compound & symmetry & case & functional & defect formation energy [eV] \\
\hline
Cu$_2$Si$_2$O$_5$ & P2$_1$ & neutral vacancy on the O sublattice, O-rich & ML-r2SCANh & 4.75 \\